## Y6Zn4Cr7Co7 [No. 146]
ML-DFT-r2SCAN results
ρ0λ along the best axis: 30.5 ×10⁻¹⁶ Ω m²

## Mg3Zn3Cd2S8 [No. 7]
ML-r2SCAN with spin–orbit coupling results
r2SCAN band gap with spin-orbit coupling: 2.82 eV

## Na3LuCl6 [R-3]
ML-DFT-HSE06 results
estimated direct band gap: 7.00 eV

## CaSiAs2S6 [No. 14]
ML-r2SCAN and r2SCAN+rVV10 results
ωLO,max: 563 1/cm